# ML estimates for materials that may not exist

## Cr4O5F2 [C2/c]
ML-r²SCAN+U+rVV10 results
predicted dE_g^dir/d ln V: -0.81 eV

## Li3VO4 [I-42m]
ML-r2SCAN results
predicted dE_g^dir/d ln V: -0.91 eV

## TiGe2O6 [C2]
ML-r2SCAN results
predicted dE_g^dir/d ln V: -0.65 eV

## Ca3CoFe4S10 [Pca21]
ML-r²SCAN+U results
predicted dE_g^dir/d ln V: 1.58 eV

## orthorhombic Na2O2 [Immm, No. 71]
ML-r2SCAN results
predicted dE_g^dir/d ln V: -2.71 eV

## tetragonal FrIn5S8 [P-42_1m, No. 113]
ML-r2SCAN results
predicted dE_g^dir/d ln V: -1.50 eV

## half-Heusler MnIrSn
ML-r2SCAN results
predicted dE_g^dir/d ln V: -0.47 eV

## hexagonal Zn2CuFeO4 [P6_3, No. 173]
ML-r²SCAN+U results
predicted dE_g^dir/d ln V: -1.11 eV

## SrZrF6 [R-3m]
ML-r2SCAN results
predicted dE_g^dir/d ln V: -0.73 eV

## monoclinic SiNbO4 [Cm, No. 8]
ML-r²SCAN+U results
predicted dE_g^dir/d ln V: 0.59 eV

## rhombohedral CdAlAsSe [R3m, No. 160]
ML-r2SCAN results
predicted dE_g^dir/d ln V: -5.00 eV

## triclinic Li2TeO3 [P-1, No. 2]
ML-r2SCAN results
predicted dE_g^dir/d ln V: 2.42 eV